Crystal  Space group  System  Functional  Work function φ [eV]
Sc$_3$Pd$_4$Ge$_4$(114) surface  Immm, #71  -  ML-r2SCAN+rVV10  4.30
NaAlSi(001) surface  P4/nmm, #129  -  ML-r2SCAN+rVV10  2.16
VOF (vanadium(III) oxyfluoride)  P4/mmm, #123  (110) face  ML-r2SCAN meta-GGA  4.36
SrPtGa$_3$(010) surface  Cmcm, #63  -  ML-DFT (PBEsol)  3.61